Learned estimates of DFT results for real and hypothetical materials (not calculations).

- Li2WBr6 (R-3, #148): ML-r2SCAN+rVV10 shifted to the HSE06 gap ordinary refractive index at 589 nm 2.21
- MnPtZrO<sub>6</sub> (P4<sub>2</sub>nm, #102): ML-r2SCAN+U shifted to the HSE06 gap ordinary refractive index at 589 nm 2.77
- MnO(SeO4) (P4/n): ML-r2SCAN+U+rVV10 shifted to the HSE06 gap ordinary refractive index at 589 nm 2.36
- NaFeWMoO<sub>8</sub> (I-4, #82): ML-r2SCAN shifted to the HSE06 gap ordinary refractive index at 589 nm 2.13
- CuSi2Co3O8 (R3m): ML-r2SCAN+U shifted to the HSE06 gap ordinary refractive index at 589 nm 2.00
- NaKSc<sub>2</sub>Se<sub>4</sub> (I-4, #82): ML-r2SCAN+rVV10 shifted to the HSE06 gap ordinary refractive index at 589 nm 2.32
- MgPtO3 (R-3): ML-r2SCAN shifted to the HSE06 gap ordinary refractive index at 589 nm 2.41
- Cs<sub>6</sub>MgF<sub>8</sub> (P-31m, #162): ML-r2SCAN shifted to the HSE06 gap ordinary refractive index at 589 nm 1.49